Within ML-r²SCAN, Li<sub>10</sub>Fe<sub>14</sub>O<sub>25</sub>Cl<sub>2</sub> in F23 is found to have a static dielectric constant ε<sub>0</sub> of 16.8.
CsCuAuNbTe4 in Pna21 was studied in ML-HSE06+D3, where its static dielectric constant ε<sub>0</sub> equals 9.8.
K<sub>13</sub>Mn<sub>2</sub>Ni<sub>3</sub>Cl<sub>25</sub> in C2 was studied in ML-r²SCAN+U and HSE06, where its static dielectric constant ε<sub>0</sub> equals 6.14.
Within ML-r²SCANh, NaHoP<sub>2</sub>O<sub>7</sub> in P2<sub>1</sub>/c is found to have a static dielectric constant ε<sub>0</sub> of 6.9.
Within ML-r²SCAN and r²SCAN+rVV10, BaCI in P-3m1 is found to have a static dielectric constant ε<sub>0</sub> of 6.9.
ZnGaAlOSe<sub>3</sub> in P1 was studied in ML-r²SCAN and r²SCAN+rVV10, where its static dielectric constant ε<sub>0</sub> equals 9.2.
Dy6TeO12 in R-3 was studied in ML-r²SCAN, where its static dielectric constant ε<sub>0</sub> equals 14.6.
CuNb13O33 in C2/m was studied in ML-r²SCAN and r²SCAN+rVV10, where its static dielectric constant ε<sub>0</sub> equals 30.1.
Within ML-r²SCAN, SmTaO4 in C2/c is found to have a static dielectric constant ε<sub>0</sub> of 18.9.
Within ML-HSEsol, In<sub>2</sub>AlSb<sub>3</sub> in P4<sub>2</sub>/mnm is found to have a static dielectric constant ε<sub>0</sub> of 13.2.
ZnHgGe2P4 in I-4 was studied in ML-r²SCANh, where its static dielectric constant ε<sub>0</sub> equals 13.8.
Al<sub>2</sub>(PO<sub>4</sub>)(OH)<sub>3</sub> in C2/m was studied in ML-r²SCAN, where its static dielectric constant ε<sub>0</sub> equals 6.07.
Within ML-r²SCAN and r²SCAN+rVV10, BaMg<sub>3</sub>CdTe<sub>5</sub> in P2<sub>1</sub>3 is found to have a static dielectric constant ε<sub>0</sub> of 11.1.
Within ML-r²SCAN+rVV10, Ba<sub>2</sub>La<sub>3</sub>CeO<sub>8</sub> in P4<sub>2</sub>/mbc is found to have a static dielectric constant ε<sub>0</sub> of 25.5.
Within ML-r²SCAN, DyGaO<sub>3</sub> in Fddd is found to have a static dielectric constant ε<sub>0</sub> of 13.9.
Within ML-r²SCAN and r²SCAN+rVV10, CHCsN<sub>2</sub> in P2<sub>1</sub>2<sub>1</sub>2<sub>1</sub> is found to have a static dielectric constant ε<sub>0</sub> of 6.20.
ZnAlF<sub>5</sub>·2H<sub>2</sub>O in Imma was studied in ML-r²SCAN, where its static dielectric constant ε<sub>0</sub> equals 6.27.
Na<sub>2</sub>Ni<sub>3</sub>Br<sub>8</sub> in C2/m was studied in ML-r²SCAN+U and HSE06, where its static dielectric constant ε<sub>0</sub> equals 5.83.
MgCrO<sub>4</sub> in P2<sub>1</sub>/c was studied in ML-r²SCANh, where its static dielectric constant ε<sub>0</sub> equals 6.6.
Al<sub>4</sub>SnSb<sub>2</sub>Te in P-42m was studied in ML-r²SCAN and PBEsol+U, where its static dielectric constant ε<sub>0</sub> equals 13.1.
Within ML-r²SCANh, Ba<sub>3</sub>Sr<sub>21</sub>S<sub>8</sub>O<sub>48</sub> in R-3 is found to have a static dielectric constant ε<sub>0</sub> of 13.6.
Ra<sub>2</sub>CoOsO<sub>6</sub> in P2<sub>1</sub>/c was studied in ML-r²SCAN and HSE06, where its static dielectric constant ε<sub>0</sub> equals 20.3.
Within ML-r²SCAN, RbMgAs in P4/nmm is found to have a static dielectric constant ε<sub>0</sub> of 10.5.
RaCdO<sub>2</sub> in R-3m was studied in ML-HSEsol, where its static dielectric constant ε<sub>0</sub> equals 16.9.
ordered In<sub>0.5</sub>Al<sub>0.5</sub>F<sub>2</sub> in C2/c was studied in ML-r²SCAN, where its static dielectric constant ε<sub>0</sub> equals 21.5.
Ca<sub>2</sub>In<sub>2</sub>Te<sub>7</sub>Pb<sub>2</sub> in P2<sub>1</sub> was studied in ML-r²SCAN, where its static dielectric constant ε<sub>0</sub> equals 31.3.
Ca14V7Co2Ir7O45 in C2/c was studied in ML-r²SCAN+U, where its static dielectric constant ε<sub>0</sub> equals 32.0.
Within ML-r²SCAN and r²SCAN+rVV10, KTl<sub>2</sub>VSe<sub>4</sub> in I-42m is found to have a static dielectric constant ε<sub>0</sub> of 20.2.
Tm2ZrO5 in Cmcm was studied in ML-r²SCAN, with HSE06's ε∞, where its static dielectric constant ε<sub>0</sub> equals 11.6.
Within ML-HSE06, C<sub>28</sub>H<sub>28</sub>O<sub>2</sub>P<sub>2</sub> in P-1 is found to have a static dielectric constant ε<sub>0</sub> of 3.62.
C16H14N2O10 in P-4m2 was studied in ML-r²SCAN+rVV10 and HSE06, where its static dielectric constant ε<sub>0</sub> equals 4.01.
La<sub>11</sub>In<sub>5</sub>O<sub>24</sub> in C2 was studied in ML-r²SCAN, where its static dielectric constant ε<sub>0</sub> equals 17.6.